Estimated by a model fitted to DFT

At the ML-predicted HSE06 level, a Be interstitial defect neighboring substitutional W on the Hf site in ferroelectric orthorhombic hafnium oxide (remark: shallow levels aren't counted) shows a (4+/3+) thermodynamic transition level above the valence band edge of 2.71 eV.